Approximate values from a learned model for known or invented materials.

We ran an ML model of a dielectric-dependent hybrid+SOC on the β-Ga₀.₅Al₁.₅O₃/β-In₀.₅Al₁.₅O₃ heterojunction grown on β-Ga₂O₃(2̄01) (remark: this method failed a lab check) and found that its hole barrier from the first layer into the second is -0.32 eV.